Surrogate-model predictions

HfO2 (Pca21), Lu on Hf's site next to a vacancy of O by ML-hybrid DFT (HSE06) (remark: shallow levels aren't counted) → transition level below conduction band (-1/-3) 0.58 eV